Values estimated by a neural network for known or invented materials:

We ran ML-DFT-r2SCAN on ZnSi2O5 in P2/c, monoclinic and found that its static dielectric constant is 5.21.
When ScIn(GaSe3)2 in C2/m, monoclinic is calculated with ML-r²SCAN+rVV10, the electron effective mass is 0.46 m_e.
When a neutral missing O atom in Zn2Cd7PbO10 in P2_1, monoclinic (O-rich) is calculated with ML-DFT-r2SCAN, the formation energy is 2.40 eV.
We ran ML-r²SCAN+rVV10 with HSE06 band edges on a trigonal Li2CeP2(0001)/rhombohedral RbHoSe2(11-20) junction, fit 2 (remark: 4f levels left out) and found that its valence offset (film less substrate) is 0.51 eV.